Machine-learning estimates, not calculations

formula, method, work of separation W_sep [J/m²]
Bi₂GeTe₄(0001) (R-3m)/GaSb(111)A (F-43m), estimated r2SCAN+rVV10, 0.44